These calculated values have been blurred a little, so none is exact

Within approximate HSE06, a complex of O at a site normally held by C and a single C atom replacing Si at nearest-neighbour separation in 4H-SiC (P63mc) is found to have a binding energy (positive if they attract) (C_Si(0) + O_C(+1) → C_Si–O_C(+1)) of 2.24 eV. Within approximate HSE06, Mg in place of one Hf atom beside substitutional La on the Hf sublattice in HfZrO4 (Pc) (an ordered alloy) (remark: the host may rearrange around Mg_Hf(0)) is found to have a binding energy (positive if they attract) (La_Hf(-1) + Mg_Hf(0) → La_Hf–Mg_Hf(-1)) of 0.78 eV. Al substituting for In next to Ga on the In site in bixbyite In2O3 was studied in approximate HSE06, where its energy released by the reaction Al_In(+1) + Ga_In(0) → Al_In–Ga_In(+1) equals -0.41 eV. Substitutional Sn on the Hf site as a nearest neighbour of the N-on-O substitution in m-HfO2 was studied in approximate HSE06 (remark: the host may rearrange around N_O–Sn_Hf(+5); N_O(+5) may not be converged), where its charge-conserving binding energy for N_O(+5) + Sn_Hf(0) → N_O–Sn_Hf(+5) equals -0.13 eV. Within approximate HSE06, the Ca_Ga-P_N pair in wurtzite GaN (remark: Ca_Ga–P_N(+5) can rearrange into a lower defect; Ca_Ga–P_N(+5) may not be converged; Ca_Ga–P_N can rearrange into a lower defect) is found to have a fixed-charge binding energy for Ca_Ga(+1) + P_N(+1) + 3 h⁺ → Ca_Ga–P_N(+5) of 2.65 eV. A complex of hafnium in place of one aluminum atom and nitrogen on the oxygen site in α-Al2O3 was studied in approximate HSE06 (remark: Hf_Al–N_O(+4) may not be converged), where its fixed-charge binding energy (q = +4) equals -1.39 eV.